{"compound": "Rb2PuS3", "space_group": "C2/m", "method": "ML-DFT (r2SCAN)", "Fröhlich polaron constant α of conduction electrons": 5.4}
{"compound": "amorphous lanthanum zirconium oxynitride (Zr/(La+Zr) = 0.39, N/(N+O) = 0.82)", "method": "ML-r²SCAN with HSE06's shift", "remark": "a learned potential made the glass; this method failed a lab check", "refractive index at a wavelength of 633 nm": 2.562}
{"compound": "Sr5Na2F12", "space_group": "I-4, #82", "method": "ML-DFT (r2SCAN)", "r²SCAN energy gap without spin-orbit interaction [eV]": 7.50}
{"compound": "CrO(FeO4)", "space_group": "P2_1/c, #14", "method": "ML-r²SCAN+U+rVV10 shifted to the HSE06 gap", "refractive index n (λ → ∞)": 2.56}
{"compound": "CaGaTeO6", "space_group": "P-31c, #163", "method": "ML-DFT (r2SCAN)", "N(EF) with SOC [per eV per atom]": 0.646}
{"compound": "Be3Ga2Se6", "space_group": "R3, #146", "method": "ML-DFT (r2SCAN)", "speed of longitudinal sound waves [km/s]": 4.72}
{"compound": "Rb4In2S5", "space_group": "Pna2_1, #33", "method": "ML-r²SCAN+rVV10", "energy separation between the two lowest conduction bands [eV]": 0.45}
{"compound": "Hf2Sc3Al2C6", "space_group": "P3m1, #156", "method": "ML-DFT (r2SCAN)", "CIELAB lightness L*": 67.5}
{"compound": "Sr2ZnSbAs", "space_group": "P2_1/m, #11", "method": "ML-r²SCAN with spin–orbit coupling", "r2SCAN+SOC band gap [eV]": 0.63}
{"compound": "Ba5Bi3F", "space_group": "I4/mcm, #140", "method": "ML-r²SCAN+rVV10 and r²SCAN", "wavenumber of the most intense infrared band [cm⁻¹]": 190}
{"compound": "In8Cu5Ag8Pt2", "space_group": "Fm-3m, #225", "method": "ML-DFT (r2SCAN)", "stiffness coefficient c44 [GPa]": 36.6}
{"compound": "La5Ru2Zn", "space_group": "I4/mcm, #140", "method": "ML-DFT (r2SCAN)", "reflectivity at 550 nm [%]": 62.1}